In place of calculations or measurements, all entries below give a machine-learned model's estimate of what the named method would yield. Some random noise has been added.

Applied to the complex formed when an interstitial Cu atom joins a vacancy with three Ga on neighbouring lattice sites in Si (Fd-3m) (remark: all defects neutral), ML-predicted HSE06 gives the binding energy of the added interstitial as 2.35 eV.
Applied to interstitial Cr at the buried interface of La5Si3 (relaxed from COD 1531377)-covered Si(001) (remark: an idealized interface), ML-predicted r2SCAN gives the dopant segregation energy as -1.9 eV.
For a system consisting of a defect pair in silicon with O at an interstitial site next to interstitial Sc, the ML-predicted HSE06 neutral-state binding energy is 1.0 eV.
Our ML-predicted HSE06 estimate of the incremental interstitial binding energy for the defect in Ge (Fd-3m) made by adding one Zr atom in an interstitial position to a complex of one vacancy and one C on adjoining lattice sites (remark: all defects neutral) is about 4.5 eV.
In the case of an interface holding an amount of F equivalent to 1/2 ML between Ni(111) and SrMoO4(001) (scheelite structure) (remark: not checked against measurements), the relaxed separation work from ML-predicted r2SCAN is 0.5 J/m².
Estimated segregation energy (best interface site versus semiconductor bulk, negative values favour pile-up) for the Zr_i defect at the interface of Si(111) with an overlayer of Y2In (remark: an idealized interface) (ML-predicted r2SCAN): -2.62 eV.
Within the ML-predicted r2SCAN+rVV10 approximation, the interfacial work of separation (both surfaces relaxed, impurity retained by the one that binds it more strongly) for Os(0001) on delafossite-type PdCoO2(01-12) with O at a dose of 2.9e14 cm^-2 where the two meet (remark: this method has passed no lab check, and failed one on pairs that react) takes the value about 1.9 J/m2.
Density functional theory with ML-predicted HSE06 puts the pair binding energy (neutral charge states, negative if unbound) for a defect pair in GaP (F-43m) with the O-on-P substitution next to a single Cr interstitial at 0.75 eV.
For a system consisting of an extra Co atom between lattice sites held at the vacancy-centred Al4V cluster in germanium, the ML-predicted HSE06 sequential binding energy (energy with which the preformed neutral cluster holds one further neutral interstitial) is 2.4 eV.
The predicted relaxed work of separation for the Pt(001)/delafossite-type PtCoO2(01-12) stack with C at a dose of 5.8e14 cm^-2 between the layers (remark: this method has passed no lab check, and failed one on pairs that react), using ML-predicted r2SCAN+rVV10, is about 2.16 J/m2.
Within ML-predicted HSE06, the sequential binding energy (energy with which the preformed neutral cluster holds one further neutral interstitial) for the Hf interstitial trapped by the BV cluster in silicon comes to 4.31 eV.
